Output of a DFT surrogate for real and hypothetical materials

Formula & Symmetry & Case & Method & Remark & Result \\
\hline
GaAs/Zn0.6875Cd0.3125S on GaAs(001) & - & - & ML-HSE06 + spin-orbit coupling & this method failed a lab check & electron barrier from GaAs into Zn₀.₆₈₇₅Cd₀.₃₁₂₅S -0.08 eV \\
CaTi/a-HfO₂ stack, with 4.5 interfacial O atoms per nm² & - & - & ML-r²SCAN & a learned potential made the glass; this method failed a lab check & EWF 3.32 eV \\
monoclinic In1 Mn1 O5 P1 & C2/c, no. 15 & - & ML-r²SCAN+U & - & ΔEf -2.28 eV atom⁻¹ \\
tetragonal Bi1 Cu5 & P4̄m2, no. 115 & - & ML-r²SCAN & - & rigidity modulus 28.9 GPa \\
cubic ordered AlSb₀.₂₅As₀.₇₅ & P4̄3m, no. 215 & palladium-on-antimony substitution & ML-DD-RSH-CAM & further charges may be stable & (+/0) donor level above the valence band 0.51 eV \\
Sn(100)/Cu(100) interface, lattice match 4 & - & - & ML-r²SCAN+rVV10 & this method failed a lab check & work of separation per unit area 2.10 J/m^2 \\
orthorhombic S4 Sc2 Sr1 & Pnma, no. 62 & (100) facet & ML-r²SCAN+rVV10 & - & ionisation energy 4.97 eV \\
titanium containing dissolved bismuth at 600 kelvin & - & - & ML-r²SCAN & - & ΔG_seg (bulk → GB) -0.38 eV \\
rhombohedral Na6 Np1 O6 & R3̄, no. 148 & Np–Na exchange defect, charge: 0 & ML-r²SCAN & - & swap energy ΔE_swap for two nearby atoms 3.06 eV \\
triclinic C₁₀H₇O₅W & P1̄, no. 2 & - & ML-r²SCAN & without LO-TO splitting & highest-frequency Γ mode without LO–TO splitting 3117 1/cm \\
monoclinic Cr7 Ge1 N32 Ti1 Zn23 & Cm, no. 8 & - & ML-HSE06 & - & predicted energy gap 2.17 eV \\
4H-SiC channel with an a-Mg₀.₈Zr₀.₂O₁.₂ dielectric & - & - & ML-r²SCAN with hybrid band edges & a learned potential made the glass; this method failed a lab check & conduction band offset (barrier for electrons) 0.21 eV \\